Surrogate-model predictions

Task: estimate the estimated HSE06 result for the Cr_i-Na_i pair in wurtzite ZnO (remark: shallow levels aren't counted).
Answer: +2/+1 thermodynamic level below the CBM 0.69 eV

Task: estimate the ML-HSE06 result for a nearest-neighbor pair of a Cl atom occupying an O site and Ca in place of one Cu atom in cuprite Cu2O (remark: shallow levels aren't counted).
Answer: +2/0 thermodynamic level (from VBM) 0.7 eV

Q: What does ML-estimated HSE06 give for the Fe_Si-Mg_Si complex in beta-Si3N4 (space group P63/m) (remark: shallow levels aren't counted)?
A: The thermodynamic charge transition level (-1/-2) from the valence band is 1.59 eV.

Q: What does estimated HSE06 give for substitutional Se on the C site and Cl on the C sublattice side by side in 4H-SiC?
A: The energy gain upon Cl_C(+2) + Se_C(+2) → Cl_C–Se_C(+4) is -1.54 eV.

Task: estimate the ML-HSE06 result for a complex of As at an O site and F on the O site in θ-Al2O3 (space group C2/m).
Answer: binding energy (positive if they attract) (As_O(-1) + F_O(-1) → As_O–F_O(-2)) 0.8 eV

Q: What does ML-HSE06 give for the Re_B-V_B pair in charge state -2 in BAs (space group F-43m) (zinc-blende)?
A: The migration barrier is 3.49 eV.

Q: What does ML-predicted HSE06 give for arsenic in place of one oxygen atom paired with a Li_i interstitial in rutile (TiO2) (remark: shallow levels aren't counted)?
A: The +2/0 level, VBM-referenced is 1.93 eV.

Q: What does ML-predicted HSE06 give for a nearest-neighbor pair of a Se_O substitution and Mg substituting for In in bixbyite In2O3 (space group Ia-3) (remark: shallow levels aren't counted)?
A: The +5/+3 thermodynamic level below the CBM is 1.51 eV.

Task: estimate the surrogate HSE06 result for substitutional Al on the Ca site as a nearest neighbour of substitutional Ti on the Ca site in fluorite CaF2 (remark: shallow levels aren't counted).
Answer: ε(+1/0) − E_V 8.26 eV

Q: What does ML-HSE06 give for Pd substituting for Si and Te substituting for Si on neighbouring sites in Si-I?
A: The pair binding energy at total charge +1 is 1.34 eV.

Q: What does ML-predicted HSE06 give for a nearest-neighbor pair of Cu in place of one Hf atom and Ca replacing a Hf atom in monoclinic HfO2?
A: The binding energy at E_F = the conduction band's bottom is -0.95 eV.

Q: What does ML-HSE06 give for the first-neighbour pair formed by substitutional Ge on the B site and the C_N substitutional defect in hexagonal BN?
A: The binding energy (Fermi level at the valence band's top) is 0.51 eV.

Q: What does ML-predicted HSE06 give for Ca on Sn's site next to Zn on Sn's site in tetragonal rutile SnO2?
A: The binding energy (positive if they attract) (Ca_Sn(-2) + Zn_Sn(-2) → Ca_Sn–Zn_Sn(-4)) is -1.5 eV.

Q: What does surrogate HSE06 give for B occupying one Zr site paired with C substituting for O at nearest-neighbour distance in baddeleyite (ZrO2) (remark: shallow levels aren't counted)?
A: The (+5/+3) level measured from the valence band maximum is 2.25 eV.

Q: What does surrogate HSE06 give for a Fe_i interstitial beside an O_N substitution in wurtzite AlN?
A: The charge-conserving binding energy for O_N(+1) + Fe_i(0) → O_N–Fe_i(+1) is 0.3 eV.

Task: estimate the ML-predicted HSE06 result for Ge occupying one Ga site adjacent to a vacant Ga site in zinc-blende GaP (space group F-43m) (remark: shallow levels aren't counted).
Answer: energy of the +1/0 transition below the conduction band bottom 2.11 eV

Task: estimate the ML-HSE06 result for an extra Fe atom between lattice sites immediately neighbouring Mo at a site normally held by W in tungstenite (WS2) (space group P63/mmc).
Answer: association energy for Mo_W(0) + Fe_i(+1) → Mo_W–Fe_i(+1) -0.01 eV

Task: estimate the surrogate HSE06 result for S occupying one O site adjacent to one Zr atom in an interstitial position in Hf0.5Zr0.5O2 in hafnia's polar orthorhombic form, with Hf and Zr in alternate (001) planes.
Answer: association energy for S_O(+4) + Zr_i(+4) → S_O–Zr_i(+8) -1.79 eV

Q: What does estimated HSE06 give for the Fe_W-N_Se complex in bulk 2H-WSe2?
A: The E_B (neutral) is 0.11 eV.

Task: estimate the estimated HSE06 result for interstitial Li with a single Cl interstitial as its nearest neighbour in wurtzite GaN.
Answer: energy gain upon Cl_i(-1) + Li_i(+1) → Cl_i–Li_i(0) 0.92 eV

Q: What does surrogate HSE06 give for an extra, interstitial fluorine atom beside gallium in place of one antimony atom in zinc-blende GaSb?
A: The fixed-charge binding energy for Ga_Sb(0) + F_i(-1) → Ga_Sb–F_i(-1) is 0.84 eV.

Q: What does surrogate HSE06 give for the P_Si-Be_i pair in α-quartz SiO2?
A: The binding energy evaluated at mid-gap is 0.17 eV.

Q: What does ML-predicted r2SCAN give for Sc_int [+1] in HfSiO4 (space group I41/amd) (zircon-type)?
A: The migration energy is 0.31 eV.

Task: estimate the estimated HSE06 result for the C_Ge-F_Ge complex in germanium (remark: shallow levels aren't counted).
Answer: ε(-1/-2) above the valence band maximum 0.72 eV

Q: What does ML-estimated r2SCAN give for Zr_int in charge state +1 in AlAs (space group F-43m) (zinc-blende)?
A: The hopping barrier for long-range diffusion is 2.11 eV.

Task: estimate the estimated HSE06 result for Sn occupying one Ga site directly beside As on the Ga sublattice in beta-Ga2O3 (space group C2/m).
Answer: binding energy (positive if they attract) (As_Ga(+2) + Sn_Ga(+1) → As_Ga–Sn_Ga(+3)) -0.67 eV

Q: What does ML-estimated HSE06 give for Zr replacing a Sn atom beside As at a Sn site in litharge-type SnO?
A: The binding energy (positive if they attract) (As_Sn(+1) + Zr_Sn(0) → As_Sn–Zr_Sn(+1)) is 0.11 eV.

Task: estimate the estimated HSE06 result for the Al_Ti-Mo_Sr pair in tetragonal SrTiO3 (space group I4/mcm) (remark: shallow levels aren't counted).
Answer: transition level above valence band (-1/-2) 3.37 eV